# ML estimates for materials that may not exist (not calculations)

| Formula | Symmetry | Method | Remark | Result |
|---|---|---|---|---|
| β-(Al<sub>0.75</sub>In<sub>0.25</sub>)<sub>2</sub>O<sub>3</sub>/β-Al<sub>1.25</sub>In<sub>0.25</sub>Ga<sub>0.5</sub>O<sub>3</sub> interface, coherently strained to (010)-oriented β-In<sub>0.25</sub>Ga<sub>1.75</sub>O<sub>3</sub> | - | an ML model of a dielectric-dependent hybrid with spin–orbit coupling | this method failed a lab check | valence band offset of β-Al<sub>1.5</sub>In<sub>0.5</sub>O<sub>3</sub> with respect to β-Al<sub>1.25</sub>In<sub>0.25</sub>Ga<sub>0.5</sub>O<sub>3</sub> -0.1 eV |
| NiOHF | C2 | ML-r²SCAN+U | without LO-TO splitting | ω<sub>max</sub>(Γ) 3434 1/cm |
| RbLiMg2InGaS6 | I4mm | ML-HSE06, on the structure from r²SCAN+rVV10 | - | ion-clamped dielectric constant from the HSE06 hybrid functional 4.4 |
| cubic CeO<sub>2</sub>(110) on tetragonal Cu<sub>2</sub>HgGeS<sub>4</sub>(001) | - | ML-r²SCAN+rVV10 with HSE06 band edges | - | valence band offset of CeO<sub>2</sub> with respect to Cu<sub>2</sub>HgGeS<sub>4</sub> -1.9 eV |
| Si(110) contacted by WIr | - | ML-r2SCAN | - | interfacial energy γ 0.1 J/m² |
| amorphous Hf73Si13Bi14 oxynitride with 29% N | - | ML-r²SCAN+rVV10 | a learned potential made the glass | Young's modulus E 134 GPa |
| zircon-type TbVO<sub>4</sub>(100) contacted by fcc Al(111) | - | ML-r²SCAN+rVV10 with HSE06 band edges | this method failed a lab check; 4f levels left out | E<sub>c</sub> − E<sub>F</sub> at the interface 0.4 eV |
| P63/mmc MoSe2(0001) on Fm-3m CaS(100) | - | ML-r²SCAN+rVV10 with HSE06 band edges | - | valence band offset of MoSe<sub>2</sub> with respect to CaS 0.3 eV |
| cubic Ar(100) on apatite Ca<sub>5</sub>P<sub>3</sub>O<sub>12</sub>F(0001) | - | ML-r²SCAN+rVV10 with HSE06 band edges | - | valence band offset of Ar with respect to Ca<sub>5</sub>P<sub>3</sub>O<sub>12</sub>F -3.7 eV |
| Ba4Sb2O | I4mm | ML-HSE06 with spin-orbit coupling where it matters, averaged at 300 K, over all directions | - | average effective mass of holes with the HSE06 hybrid functional 0.31 m_0 |
| BiIn<sub>4</sub>As<sub>3</sub> | P-43m | ML-r²SCAN+rVV10 | - | average linear thermal expansion coefficient at 300 K 5 10⁻⁶/K |
| Ti2AlN | P63/mmc | ML-r2SCAN | - | resistivity ρ at 300 K 19 micro-ohm cm |